Estimates from a network trained on simulations for materials that may not exist:

According to ML-DFT-HSE06, NaTiVN3 (space group Pc) has a predicted bandgap of 1.0 eV. At the ML-DFT-HSE06 level, C10H9Cl2NO3 (space group No. 2) shows a predicted bandgap of 3.6 eV. At the ML-DFT-HSE06 level, NaAlSe2O8 (space group No. 12) shows a predicted bandgap of 5.3 eV. According to ML-DD-RSH-CAM with spin-orbit coupling, HfTeO5 (space group No. 14) has a predicted bandgap of 5.5 eV. At the ML-DFT-HSE06 level, the lanthanum copper tin arsenide LaCu2SnAs (space group No. 107) shows a predicted bandgap of 0.0 eV. At the ML-DFT-HSE06 level, CsKSnO2S (space group C2/m) shows a predicted bandgap of 3.7 eV. According to ML-HSE06+D3, CrSbAs6Se6S6 (space group P21/m) has a predicted bandgap of 1.3 eV. According to ML-DFT-HSE06, CuNiSnSe4 (space group Imma) has a predicted bandgap of 0.0 eV. According to ML-DFT-HSE06, ZnInBP2O (space group No. 186) has a predicted bandgap of 1.3 eV. At the ML-DFT-HSE06 level, K5CuHgP2Pt2 (space group P63/mmc) shows a predicted bandgap of 0.2 eV. According to ML-HSE06+D3, Sn8SiTe15O40 (space group No. 1) has a predicted bandgap of 2.8 eV. At the ML-DFT-HSE06 level, Pa2H4Br (space group No. 11) shows a predicted bandgap of 0.0 eV. According to ML-DFT-HSE06, CdV2O10P2 (space group No. 14) has a predicted bandgap of 3.6 eV. At the ML-DFT-HSE06 level, CsNaSe (space group Pnma) shows a predicted bandgap of 3.1 eV. According to ML-DFT-HSE06, VNa10BrO7 (space group No. 134) has a predicted bandgap of 3.1 eV. According to ML-DFT-HSE06, intermetallic ZrNi4Au (space group No. 216) has a predicted bandgap of 0.0 eV. According to ML-DD-RSH-CAM with spin-orbit coupling, the potassium strontium chloride KSrCl3 (space group No. 148) has a predicted bandgap of 9.4 eV. According to ML-DFT-HSE06, intermetallic MnNi2 (space group No. 62) has a predicted bandgap of 0.0 eV. According to ML-DFT-HSE06, Cr2(PO4)3 (space group P4/nmm) has a predicted bandgap of 0.1 eV. According to ML-DFT-HSE06, TiF4O10 (space group No. 30) has a predicted bandgap of 2.9 eV. At the ML-DFT-HSE06 level, KLiCd3O4 (space group Cm) shows a predicted bandgap of 1.9 eV. According to ML-HSEsol, the lead magnesium indium telluride PbMg3In8Te12 (space group No. 1) has a predicted bandgap of 1.2 eV. According to ML-DFT-HSE06, ordered Mg0.6Cd0.4Te (space group No. 119) has a predicted bandgap of 2.4 eV. According to ML-DFT-HSE06, AuAgGaCr4YSe10 (space group No. 2) has a predicted bandgap of 0.8 eV. According to ML-HSEsol, BaPd2SnS4 (space group I-42m) has a predicted bandgap of 0.0 eV. According to ML-HSEsol, the scandium sulfide Sc2S3 (space group No. 70) has a predicted bandgap of 1.9 eV. At the ML-DFT-HSE06 level, Hg3V2O8 (space group No. 14) shows a predicted bandgap of 3.2 eV. According to ML-DFT-HSE06, C8HKN4O2 (space group No. 2) has a predicted bandgap of 2.3 eV. According to ML-DFT-HSE06, LaBi2O4Br (space group P4/mmm) has a predicted bandgap of 2.1 eV. At the ML-DFT-HSE06 level, Bi3SbTe6 (space group No. 166) shows a predicted bandgap of 0.7 eV. According to ML-DFT-HSE06, Cr4GeBiSe4 (space group No. 225) has a predicted bandgap of 0.0 eV. According to ML-DFT-HSE06, Zn4CuS4Cl (space group No. 198) has a predicted bandgap of 2.8 eV.